Surrogate-model predictions

[ML-estimated HSE] C [No. 227], zinc–zinc complex (Zn_{C}–Zn_{C}): complex binding energy (Zn_{C}^{-} + Zn_{C}^{-} -> (Zn_{C}–Zn_{C})^{2-}, positive = bound) = 2.34 eV
[ML-HSE] monoclinic HfO2 [No. 14], fluorine–lithium complex (F_{O}–Li_{i}): complex binding energy (neutral pair from neutral constituents, positive = bound) = 0.73 eV
[estimated HSE] ordered Hf0.5Zr0.5O2 [No. 7], boron–tungsten complex (B_{Zr}–W_{Zr}), chemically ordered alloy: complex binding energy (B_{Zr}^{-} + W_{Zr}^{2+} -> (B_{Zr}–W_{Zr})^{+}, positive = bound) = 0.92 eV
[surrogate HSE] monoclinic ZrO2, beryllium–tellurium complex (Be_{Zr}–Te_{O}): complex binding energy (Fermi level at the host's own trapped hole's level, positive = bound) = 3.91 eV
[ML-estimated HSE] cubic Y2O3 [Ia-3], Zn on Y's site next to interstitial H: complex binding energy (neutral pair from neutral constituents, positive = bound) = 5.02 eV
[ML-estimated HSE] wurtzite GaN, fluorine–tantalum complex (F_{N}–Ta_{Ga}): complex binding energy (neutral pair from neutral constituents, positive = bound) = 0.97 eV
[surrogate HSE] wurtzite ZnO, titanium–zinc complex (Ti_{Zn}–Zn_{O}): complex binding energy (EF at the VBM, positive = bound) = -2.23 eV
[ML-estimated HSE] zinc-blende Si0.5Ge0.5, fluorine–manganese complex (F_{Ge}–Mn_{i}), chemically ordered alloy: complex binding energy (F_{Ge}^{+} + Mn_{i}^{+} -> (F_{Ge}–Mn_{i})^{2+}, positive = bound) = 1.14 eV